Estimates from a network trained on simulations for possibly hypothetical materials.

| crystal | space group | case | functional | solution energy relative to the elemental solute [eV] |
|---|---|---|---|---|
| rhombohedral Sb | R3̄m, rhombohedral | dilute Si impurity | ML-r2SCAN+rVV10 | 0.69 |
| cubic Sn | Fd3̄m, cubic | dilute Pd impurity | ML-r2SCAN | 0.16 |